{"compound": "HfSiS₄", "space_group": "I4̄, #82", "method": "ML-DFT (r2SCAN)", "high-frequency dielectric constant": 4.96}
{"compound": "samarium cadmium hydride (SmCd₂H₇)", "space_group": "P4₁2₁2, #92", "method": "ML-DFT (r2SCAN)", "high-frequency dielectric constant": 6.42}
{"compound": "FeAsTaO₆", "space_group": "P4₂nm, #102", "method": "ML-r2SCAN+U and HSE06", "high-frequency dielectric constant": 4.70}
{"compound": "scandium gallium vanadium oxide (ScGaV₂O₆)", "space_group": "P1, #1", "method": "ML-hybrid DFT (HSE06)", "high-frequency dielectric constant": 4.63}
{"compound": "lithium indium sulfide (LiInS₂)", "space_group": "I4̄2d, #122", "method": "ML-DFT (r2SCAN)", "high-frequency dielectric constant ε_∞ (r2SCAN)": 4.61}
{"compound": "As₂CuFeO₆", "space_group": "Amm2, #38", "method": "ML-hybrid DFT (HSE06)", "high-frequency dielectric constant": 3.86}
{"compound": "francium technetium fluoride (Fr₂TcF₆)", "space_group": "P3̄m1, #164", "method": "ML-hybrid DFT (HSE06)", "high-frequency dielectric constant": 2.41}
{"compound": "FeGeVO5", "space_group": "C2/c", "method": "ML-r2SCANh", "high-frequency dielectric constant": 4.83}